zinc silicon phosphide (space group No. 122) was studied in ML-DFT-r2SCAN, where its orientation-averaged linear expansion coefficient α(300 K) equals 5.3 ppm/K.

Within ML-r2SCAN, quasi-harmonic to first order, Hf4Ir5Zn (space group P4/mmm) is found to have a direction-averaged linear expansion coefficient α<sub>L</sub>(300 K) computed with the r2SCAN functional of 8.2 ppm/K.